Estimated by a model fitted to DFT

ML-predicted r2SCAN+rVV10 predicts that a tetragonal TiAl (110)/cubic BaTe (100) stack (remark: this method failed a lab check: work of separation) has a W_sep of 0.8 J/m2.

ML-predicted r2SCAN+rVV10 gives a tetragonal WSi2 (110)/cubic YIr2 (100) stack a W_sep of 3.9 J/m2.

ML-predicted r2SCAN+rVV10 gives a hexagonal MoN (10-11)/orthorhombic Ir3Si4 (100) stack a W_sep of 3.3 J/m2.

ML-predicted r2SCAN+rVV10 gives I41/amd Sn(110) on Cmcm TiSi2(021) a W_sep of 1.5 J/m2.